Estimates for ideal, clean interfaces

NbC(100) [Fm-3m] with an Ir2Si(010) [Pnma] overlayer; ML-predicted r2SCAN+rVV10; interface separation energy: 3.05 J m⁻²
SiO2(110) [I-42d] with an Ir(111) [Fm-3m] overlayer; ML-predicted r2SCAN+rVV10 (remark: this method failed a lab check: work of separation); interface separation energy: 1.79 J m⁻²
Ti5Te4(110) [I4/m] with a Pd3S(111) [Cmcm] overlayer; ML-predicted r2SCAN+rVV10; interface separation energy: 1.79 J m⁻²
HfZrO4(001) [P-1] [baddeleyite (001)] with a HfMo2(100) [Fd-3m] overlayer; ML-predicted r2SCAN+rVV10 (remark: this method failed a lab check: work of separation); interface separation energy: 2.97 J m⁻²